Values estimated by a neural network for known or invented materials (not simulated directly).

compound; symmetry; theory; result
Al1 Ge1 Os1; P6̄2m; ML-r2SCAN; reflectance (450 nm) 44 %
Ge2 Ru3; P2₁; ML-r2SCAN; largest spin moment within a sphere 0.5 μB
Ca3H8O6P2Zn; P21/c; ML-r2SCAN+rVV10; gap slope with pressure 51 meV/GPa
CaSc8Pt4C; Cmmm; ML-r2SCAN; interband ε2 (1 eV) 26